AgInCr$_4$S$_8$ (F$\bar{4}$3m); ML-r2SCAN meta-GGA; vibrational free energy (298 K) 5 meV/atom